formula; space group; theory; static dielectric constant
Rb2ZrF6 (rubidium hexafluorozirconate); No. 186; ML-DFT-r2SCAN; 7.2
Rb2CsAs3H6O12; No. 115; ML-r²SCAN and HSE06; 5.66
La3GeN4F; No. 62; ML-r²SCANh; 29.6
BaFe2Te2; Pnma; ML-r²SCAN and r²SCAN+rVV10; 18.7
TiHfZn2Si2O10; No. 2; ML-DFT-r2SCAN; 18.6
Nb2ScO2N3; No. 2; ML-DFT-r2SCAN; 32.7
V2Lu2SmPO12; No. 161; ML-DFT-r2SCAN; 13.2
In2Sr3Ge3As2Se9; No. 2; ML-r²SCAN and r²SCAN+rVV10; 14.1
LiY2C2N4F3; No. 14; ML-DFT-r2SCAN; 11.1
Sr3Ga2P4; Pnnm; ML-r²SCANh; 15.0
DySiSe3; No. 162; ML-r²SCAN and r²SCAN+rVV10; 10.3
Mo2GaDy2LiO11; No. 15; ML-DFT-r2SCAN; 15.5
Sb3N5; No. 44; ML-DFT-r2SCAN; 17.7
CaScAlSiO6; C2; ML-PBEsol+U; 10.9
Cu2ZnO2I2; C2/m; ML-HSEsol; 10.4
RbCaF3 (rubidium calcium fluoride); No. 221; ML-DFT-r2SCAN; 10.6